Rough figures, taken from calculations and perturbed at random

α-quartz SiO2 (space group P3221), C on Si's site next to Hf on Si's site
functional: approximate HSE06
remark: C_Si–Hf_Si can rearrange into a lower defect
(+/0) thermodynamic transition level above the valence band edge: 0.75 eV

HfO₂ (space group Pca2₁, orthorhombic), (F_O–Hᵢ) defect complex
functional: approximate HSE06
(0/2-) thermodynamic transition level above the valence band edge: 5.31 eV